Values estimated by a neural network for possibly hypothetical materials (not simulated directly).

With ML-r2SCAN, we obtain for manganese tin boride (Mn5SnB2) in C2 an elastic modulus of 187 GPa. Calculations on La2NbCo3Sc4 in P-4m2 with ML-r2SCAN yield a bulk resistivity times mean free path along the axis where the product is largest of 34 ×10⁻¹⁶ Ω m². Calculations on CuAgGa2Al intermetallic in I-4m2 with ML-r2SCAN yield an absorptive part of the interband relative permittivity at 1.5 eV of 29. With ML-r2SCAN, we obtain for Mn4Al3NiRh16 intermetallic in Pmmm an elastic constant C11 of 324 GPa.